Rough figures, taken from calculations and perturbed at random.

For B on C's site next to Sn on C's site in C (Fd-3m), the binding energy (> 0 is attractive) for neutral pair from neutral constituents expected from approximate HSE06 hybrid DFT is about 1.4 eV.
Approximate HSE06 hybrid DFT puts the binding energy (> 0 is attractive) for neutral pair from neutral constituents for Hᵢ-Nb_Ti in tetragonal strontium titanate (remark: sensitive to the host's soft mode; the perfect host can distort, which the reference lacks) at about -0.56 eV.
What does approximate r2SCAN+rVV10 with HSE06 band edges give for the conduction-band offset (ScN minus ScVO₄) of Fm-3m ScN(100) on I41/amd ScVO4(110)? 0.5 eV.
Going by approximate HSE06 hybrid DFT, the E(solute at interface) − E(solute in bulk GaN) for carbon substituted for nitrogen at the interface of Al₀.₂₅Ga₀.₇₅N grown on GaN(0001) (2.85×10¹⁴ cm⁻²) should be 0.0 eV.
The table lists the approximate r2SCAN meta-GGA 3D migration energy Em (upper bound) for interstitial N (Nᵢ) diffusion in Ga₂O₃ (gallium oxide) (C2/m, β-phase, triply positive) as 2.05 eV.
The metastable acceptor level (0/-1) above Ev that approximate r2SCAN meta-GGA assigns to Ti_Hf-C_O in HfZrO₄ (HZO) (Pc, modeled as an ordered alloy) is about 2.48 eV.
According to approximate r2SCAN meta-GGA, the partition energy in Al₀.₂₅Ga₀.₇₅As relative to GaAs for selenium substituted for arsenic at the interface of Al₀.₂₅Ga₀.₇₅As grown on GaAs(001) (1.56×10¹⁴ cm⁻²) equals about -0.01 eV.
Here the work of separation for Fm-3m Co2FeAl(110) on Pm-3m YB6(110) is given by approximate r2SCAN+rVV10 as 3.06 J m⁻².
With approximate r2SCAN+rVV10 with HSE06 band edges, the conduction-band offset (ZnS minus CdZnTe₂) for tetragonal CdZnTe₂(100) [zincblende (110)] covered by cubic ZnS(110) is about 0.77 eV.
Result for Hf_Si-C_N in β-silicon nitride, approximate HSE06 hybrid DFT level, acceptor level (0/-1) below Ec: 4.18 eV.
Here the Em (along [0 0 1] and possibly other directions) for interstitial Ru (Ruᵢ) diffusion in ZrSiO₄ (zirconium silicate) (I4₁/amd, zircon-type, singly positive, unpaired electrons: 1) (remark: If the spin changes on the way, to 3 unpaired electrons, the barrier in r2SCAN could be as low as 1.00 eV; If the spin changes on the way, to 3 unpaired electrons, the barrier in HSE06 could be as low as 1.02 eV) is given by approximate HSE06 hybrid DFT as about 1.34 eV.
Note that the approximate r2SCAN+rVV10 rigid work of separation for monolayer PtS2 on CoSi2(111) is 0.5 J m⁻².
For P-421c Pd4S(100) on P31c Si3N4(10-10) (remark: this method failed a lab check: a barrier's change between two metals on one substrate), approximate r2SCAN+rVV10 with HSE06 band edges gives the Schottky barrier height for holes as about 1.4 eV.
